Estimated by a model fitted to DFT

cubic In2O3, complex of Na replacing an In atom and a missing In atom; ML-HSE06 (remark: shallow levels aren't counted); E_C − ε(+2/+1) 2.42 eV
alpha-quartz GeO2 (space group P3121), lithium substituting for germanium paired with a nitrogen interstitial; ML-HSE06; energy lowering upon pairing, Li_Ge(0) + N_i(+1) → Li_Ge–N_i(+1) 3.85 eV
bulk 2H-WS2, F on S's site next to Mo on W's site; ML-HSE06 (remark: shallow levels aren't counted); transition level above valence band (+1/0) 0.6 eV
bixbyite Y2O3, substitutional Zr on the Y site as a nearest neighbour of one C atom in an interstitial position; ML-HSE06 (remark: shallow levels aren't counted); transition level above valence band (-1/-2) 5.55 eV
m-ZrO2, complex of carbon replacing a zirconium atom and an extra, interstitial chlorine atom; ML-predicted HSE06; binding energy (positive if they attract) (C_Zr(+2) + Cl_i(+2) → C_Zr–Cl_i(+4)) 1.37 eV
2H-AlN, K-on-Al substitution with Fe at a site normally held by Al as its nearest neighbour; estimated HSE06; binding energy of the complex formed via Fe_Al(+1) + K_Al(+1) → Fe_Al–K_Al(+2) 0.35 eV
CaF2 (space group Fm-3m), diffusing Cr interstitials carrying total charge +3, fluorite-type; ML-predicted r2SCAN; rate-limiting migration barrier 2.29 eV
zinc-blende ZnS, interstitial N atom in the 0 charge state; ML-r2SCAN; activation energy for migration 1.49 eV